GaAs1−xPx (x = 0.1875)/GaAs1−xPx (x = 0.0625), pseudomorphic on AlAs0.75P0.25(001) was studied in ML-HSE06+SOC (remark: this method failed a lab check), where its VBO (GaAs0.8125P0.1875 relative to GaAs0.9375P0.0625) equals -0.06 eV. Mg3B2S6 (No. 15) was studied in ML-r2SCAN meta-GGA, where its shear modulus G equals 26.9 GPa. Cs2InF5 (No. 62) was studied in ML-r2SCAN meta-GGA, where its hole effective mass equals 20.1 m_e. Y5Mg4Cu3SnO15 (102) (No. 14) (from the bulk band edges) was studied in ML-r2SCAN+U, where its ionization potential equals 4.58 eV.